Formula	System	Functional	Heat of solution from its element [eV]
face-centered cubic Rh	dilute Ti impurity	ML-DFT-r2SCAN	-2.7
bcc Cr	dilute Y impurity	ML-DFT-r2SCAN	3.2